- BiLiBr₄ [P2/c, no. 13]: ML-DFT-r2SCAN average electron effective mass 0.83 m_e
- Al₂InP₃ [P3m1, no. 156]: ML-DFT-r2SCAN ε∞ (r2SCAN) 8.01
- Al₂Hf₄S [C2/m, no. 12]: ML-r2SCAN+rVV10 shear elastic modulus 69 GPa
- AcSnSe3 [P-4m2]: ML-r2SCAN+rVV10 shear elastic modulus 18.8 GPa
- CsAu2Sb2 [C2/m], (101) surface: ML-r2SCAN+rVV10 work function Φ 3.62 eV
- Si–C–H glass (32 at.% Si, 36 at.% C and 32 at.% H, mass density 1.929 g cm⁻³): ML-r2SCAN+rVV10 (remark: a learned potential made the glass) ΔE_form 0.06 eV/atom
- Ag2Cd3(P2O7)2 [P-1]: ML-DFT-r2SCAN hole eff. mass 8.8 m_e
- monolayer SnS2 on Fe(110): ML-r2SCAN+rVV10 ideal work of separation (unrelaxed) 5.84 J/m^2